These calculated values have been blurred a little, so none is exact

With approximate HSE06, we obtain for Si on the Hf sublattice directly beside F occupying one O site in HfZrO4 (Pc) (an ordered alloy) (remark: some electrons of F_O–Si_Hf(-2) may be the host's own) a -1/-2 level relative to the VBM of 5.11 eV.
Calculations on tantalum on the hafnium site in polar orthorhombic HfO2 with approximate HSE06 (remark: some electrons of Ta_Hf(-4) may be the host's own; some electrons of Ta_Hf(-5) may be the host's own; Ta_Hf(-5) may not be converged) yield a transition level above valence band (-4/-5) of 5.97 eV.
Calculations on B occupying one Si site immediately neighbouring C substituting for Si in β-Si3N4 (P63/m) with approximate HSE06 yield a transition level above valence band (-2/-3) of 5.15 eV.
With approximate HSE06, we obtain for Na on Zn's site next to Na on Zn's site in wurtzite ZnO (remark: a level of Na_Zn may be missing) a binding energy at E_F = mid-gap of -0.81 eV.
Calculations on the first-neighbour pair formed by one Cl atom in place of a host O atom and Mg occupying one Al site in α-Al2O3 (R-3c) with approximate HSE06 yield a binding energy (positive if they attract) (Cl_O(+1) + Mg_Al(-1) → Cl_O–Mg_Al(0)) of 0.93 eV.
Calculations on the nearest-neighbour pair of B occupying one C site and substitutional F on the C site in 4H-SiC (P63mc) with approximate HSE06 yield a pair binding energy for a Fermi level at the conduction band's bottom of 0.29 eV.
Calculations on Al on the Ga site next to a vacancy on the In site in InGaZnO4 (P2/m) (an ordered alloy) with approximate HSE06 (remark: the host may rearrange around Al_Ga–v_In(0); Al_Ga–v_In can rearrange into a lower defect; the host may rearrange around v_In(0)) yield a binding energy for all-neutral constituents of -0.21 eV.
With approximate HSE06, we obtain for a nearest-neighbor pair of a vacant N site and a C_B substitution in bulk hexagonal BN (remark: C_B–v_N can rearrange into a lower defect) a binding energy of the pair in charge state -2 of 3.94 eV.